These notes report only estimates from a machine-learned model of what the named methods would give, not calculations or measurements. Some random noise has been added.

At the estimated HSE06 level, the complex binding energy (sum of the two neutral formation energies minus that of the neutral pair) for the nearest-neighbour pair of a substitutional Y atom and interstitial Pt in germanium is 2.98 eV.
Within estimated r2SCAN+rVV10, the film-substrate work of separation (including relaxation, with the impurity remaining on the surface where it is more stable) for an overlayer of Ag(001) on molybdenum disilicide-type MoSi2(001) with H at 0.18 monolayer coverage at the buried interface (remark: this method has passed no lab check, and failed one on pairs that react) comes to about 2.10 J/m².
At the estimated HSE06 level, the attachment energy (one extra neutral interstitial joining a neutral cluster, positive if bound) for a dopant-vacancy complex of composition S4V in germanium with a single Cr interstitial attached is 1.67 eV.
Note that the estimated HSE06 pair dissociation energy (energy needed to split the neutral pair into isolated neutral defects) for Sb at a site normally held by As immediately neighbouring one Ba atom in place of a host Ga atom in zinc-blende GaAs is 0.2 eV.
